{"formula": "TcFe2Ni", "sg": "Cmcm", "xc": "ML-DFT (r2SCAN)", "absorption of a small sphere in water (700 to 1350 nm) [μm²/μm³]": 2.64}
{"formula": "Ba4Cu3Au", "sg": "Pmm2, orthorhombic", "xc": "ML-DFT (r2SCAN)", "absorption of a small sphere in water (700 to 1350 nm) [μm²/μm³]": 7.74}
{"formula": "Mn2PtCu3Ga4", "sg": "P-4m2", "xc": "ML-DFT (r2SCAN)", "absorption of a small sphere in water (700 to 1350 nm) [μm²/μm³]": 4.77}
{"formula": "Ca2MgIr4Re3", "sg": "P-4m2, tetragonal", "xc": "ML-DFT (r2SCAN)", "absorption of a small sphere in water (700 to 1350 nm) [μm²/μm³]": 4.45}
{"formula": "YZrAu4Zn2", "sg": "P4/mmm, tetragonal", "xc": "ML-DFT (r2SCAN)", "absorption of a small sphere in water (700 to 1350 nm) [μm²/μm³]": 5.31}
{"formula": "MgIr2GeAs", "sg": "I4mm, tetragonal", "xc": "ML-DFT (r2SCAN)", "absorption of a small sphere in water (700 to 1350 nm) [μm²/μm³]": 5.89}
{"formula": "Y2Ni3In", "sg": "P63/mmc", "xc": "ML-DFT (r2SCAN)", "absorption of a small sphere in water (700 to 1350 nm) [μm²/μm³]": 4.87}
{"formula": "VZr2Mo", "sg": "Fm-3m, cubic", "xc": "ML-DFT (r2SCAN)", "absorption of a small sphere in water (700 to 1350 nm) [μm²/μm³]": 5.29}
{"formula": "Ga3Ag2Pb3", "sg": "R-3m, rhombohedral", "xc": "ML-DFT (r2SCAN)", "absorption of a small sphere in water (700 to 1350 nm) [μm²/μm³]": 1.92}
{"formula": "Ho2RhO2", "sg": "I4/mmm", "xc": "ML-DFT (r2SCAN)", "absorption of a small sphere in water (700 to 1350 nm) [μm²/μm³]": 8.16}
{"formula": "HfAuAg2", "sg": "P4/mmm, tetragonal", "xc": "ML-DFT (r2SCAN)", "absorption of a small sphere in water (700 to 1350 nm) [μm²/μm³]": 4.73}
{"formula": "Co6Ge2C", "sg": "P4/mmm", "xc": "ML-DFT (r2SCAN)", "absorption of a small sphere in water (700 to 1350 nm) [μm²/μm³]": 4.43}